Approximate values from a learned model:

- Ga$_{4}$ZnMn$_{3}$Y$_{2}$ (P1, no. 1): ML-r²SCAN α$_{s}$ (opaque sample) 45.3 %
- PtCa$_{2}$ (C2/m, no. 12): ML-r2SCAN+rVV10 L* (CIELAB colour) 77.6